# Output of a DFT surrogate

When AgHg2AlTe4 (I-42m) (evaluated at temperature T = 300 K) is calculated with ML-r2SCAN+rVV10, the isotopically pure κ_ph is 0.52 W/mK.
When I-42m Cu2HgGeS4(001) with a P-6m2 NbN(10-10) overlayer is calculated with ML-r2SCAN+rVV10 (remark: this method failed a lab check), the W_sep is 0.63 J/m^2.
We ran ML-r2SCAN+rVV10 on amorphous Ge17Se47Te36 (remark: a learned potential made the glass) and found that its E_form is -0.04 eV/atom.
When bilayer Sr2Tl2S5 is calculated with ML-r2SCAN+rVV10 (remark: this method failed a lab check), the work of separation W_sep is 0.350 J/m^2.
We ran ML-r2SCAN+rVV10 on Imma Co2SnO4(001) [spinel (100)] with an I-42d ZnSnSb2(100) overlayer (remark: this method failed a lab check) and found that its W_sep is 0.97 J/m^2.
We ran ML-r2SCAN+rVV10 on bilayer I (group 64) (remark: this method failed a lab check) and found that its work of separation W_sep is 0.235 J/m^2.
We ran ML-r2SCAN on a learned potential's paths on scandium vacancy diffusion in Sc5MoTcC7 (Amm2) (path: the easiest) and found that its migration energy barrier is 1.65 eV.
We ran ML-r2SCAN+rVV10 on the (011) surface of MgBe4Se2S3 (C2) and found that its surface energy is 0.74 J/m^2.
We ran ML-r2SCAN and HSE06 on FeC4N6 (Pnnm) and found that its ion-clamped dielectric constant is 2.93.
We ran ML-r²SCAN on Cu2MgSiSe3S (Cm) and found that its high-frequency dielectric constant ε_∞ (r2SCAN) is 6.95.
We ran ML-HSE06 on C32H26O8 (P-1) and found that its ion-clamped dielectric constant is 3.02.
We ran ML-r²SCAN on TaW7 (Im-3m) and found that its ρ(300 K) is 4.60 uOhm cm.
We ran ML-r2SCAN+rVV10 on the neutral cadmium vacancy in CdTe (F-43m) (Cd-rich conditions) and found that its formation energy E_f is 2.81 eV.
We ran ML-r2SCAN+rVV10 on amorphous Y0.72Ti0.15Ca0.13O1.51 (remark: a learned potential made the glass) and found that its Young's modulus (Y) is 108 GPa.
When an aluminum atom occupying a beryllium lattice site in Be2Cd3S5 (Pba2) (defect formation energy minimized over growth conditions) is calculated with ML-r2SCAN+rVV10 with HSE06 band edges (remark: further charges may be stable), the energy of defect formation with the Fermi level at the gap centre is -0.49 eV.
When La5In15Pd2Pt3 (P2/m) is calculated with ML-r²SCAN, the predicted E_gap is 0.00 eV.
We ran ML-r²SCAN on La4Co3Ir2Pd10 (C2/m) and found that its rigidity modulus is 42.4 GPa.
When CeTaC (P4/nmm) is calculated with ML-r²SCAN, the predicted E_gap is 0.00 eV.
When the KSb0.75Nb0.25O3/LaInO3 heterojunction, pseudomorphic on LaScO3(001) is calculated with an ML model of a dielectric-dependent hybrid with spin–orbit coupling (remark: this method failed a lab check), the conduction band lineup (LaInO3 measured from KNb0.25Sb0.75O3) is 2.73 eV.
When Mn2MoSe4 (P-3m1) is calculated with ML-r²SCAN, the formation enthalpy is -0.68 eV/atom.
We ran ML-PBEsol with spin–orbit coupling on Zr4Ti3NbGa3As (P4/mmm) and found that its ρ(300 K) is 69 uOhm cm.
We ran ML-r²SCAN on Sr2Eu4TiSi4PdO19 (C2/c) and found that its electron effective mass is 20.9 m₀.
We ran ML-r²SCAN on the neutral oxygen vacancy in In3AsO7 (P-1) (O-rich conditions) and found that its formation energy E_f is 3.21 eV.
When the (100) surface of LiAg (Pm-3m) is calculated with ML-r²SCAN, the surface energy is 0.78 J/m^2.
When GaAu7O12 (P-3m1) (evaluated at temperature T = 300 K) is calculated with ML-r2SCAN+U, the isotopically pure κ_ph is 11.3 W/mK.
We ran ML-HSE06 with spin–orbit coupling on the Sn0.125Ge0.875/Si0.125Ge0.75Sn0.125 heterojunction, pseudomorphic on Ge(110) (remark: this method failed a lab check) and found that its conduction band lineup (Si0.125Ge0.75Sn0.125 measured from Ge0.875Sn0.125) is 0.07 eV.
We ran ML-r2SCAN+U+rVV10 on V2I3Br3 (Pm) and found that its electron effective mass is 8.4 m₀.
We ran ML-HSE06 with spin–orbit coupling on the Ga0.625Al0.375Sb/In0.25Al0.75As0.375Sb0.625 heterojunction, pseudomorphic on GaSb(001) (remark: this method failed a lab check) and found that its valence band lineup (Al0.375Ga0.625Sb measured from In0.25Al0.75As0.375Sb0.625) is 0.34 eV.
When paired Sn-on-Se and Se-on-Sn antisites in SnSe2 (I4/mcm) (charge: 0) is calculated with ML-r2SCAN+rVV10, the formation energy of a close antisite pair is 2.01 eV.
We ran ML-r²SCAN on LaBS3 (Pna2_1) and found that its static relative permittivity is 14.4.
When amorphous N95Hf5 oxide is calculated with ML-r2SCAN+rVV10 (remark: a learned potential made the glass), the E_form is -1.15 eV/atom.
We ran an ML model of a dielectric-dependent hybrid with spin–orbit coupling on the BiGaO3/PbGe0.75Ti0.25O3 heterojunction, pseudomorphic on KTa0.75Nb0.25O3(001) (remark: this method failed a lab check) and found that its valence band lineup (BiGaO3 measured from PbTi0.25Ge0.75O3) is -0.09 eV.